Compound  Theory  Remark  Predicted Tauc band gap [eV]
amorphous Ge24Ta8Se52Te16  ML-r2SCAN with HSE06's shift  a learned potential made the glass; this method failed a lab check  1.2